Machine-learning estimates, not calculations

ML-r2SCAN+rVV10 gives a cubic CdS(110)/MgTiO3(10-14) stack a work of separation of 0.49 J m-2.

ML-r2SCAN+rVV10 predicts that a ScPt(110)/Pt(111) stack has a work of separation of 4.19 J m-2.

ML-r2SCAN+rVV10 gives P21/m HfTe3(001) on Pnma SrHfO3(010) (remark: this method failed a lab check: work of separation) a work of separation of 0.57 J m-2.

ML-r2SCAN+rVV10 predicts that a Cu15Si4(110)/ScAlN2(010) [wurtzite (10-10)] stack (remark: this method failed a lab check: work of separation) has a work of separation of 2.66 J m-2.

ML-r2SCAN+rVV10 gives a Mo(100)/KLaTe2(10-14) stack (remark: this method failed a lab check: work of separation) a work of separation of 1.47 J m-2.

ML-r2SCAN+rVV10 gives an Ag2O3(010)/Cs2PtC2(10-10) stack a work of separation of 1.24 J m-2.

ML-r2SCAN+rVV10 predicts that a SrPd5(11-21)/Mo(111) stack has a work of separation of 3.65 J m-2.

ML-r2SCAN+rVV10 predicts that a HfTe2(0001)/Nb(100) stack has a work of separation of 1.79 J m-2.

ML-r2SCAN+rVV10 gives a TmTl(110)/Zr2InN(10-10) stack a work of separation of 1.6 J m-2.

ML-r2SCAN+rVV10 gives a ScGe(010)/FeCo(110) stack a work of separation of 2.84 J m-2.

ML-r2SCAN+rVV10 gives In(101)/ZnAl2O4(001) (remark: this method failed a lab check: a work of adhesion's change between two substrates) a work of separation of 0.49 J m-2.

ML-r2SCAN+rVV10 gives a CoPt(001)/NiSb(0001) stack a work of separation of 3.46 J m-2.